# ML estimates for known or invented materials (not first-principles results)

ordered RbI₀.₅Br₀.₅ in R3̄m | ML-r²SCAN+rVV10 | distance to the next conduction band: 2.11 eV
Sc₃Zn₈Li in P6̄ | ML-r²SCAN | reflectance (550 nm): 56.2 %
Ni3PdAg in P21/m | ML-r²SCAN | resistivity times mean free path along best axis: 8.5 ×10⁻¹⁶ Ω m²
SrGeOTe in P63mc | ML-r²SCAN | largest longitudinal e: 0.57 C/m²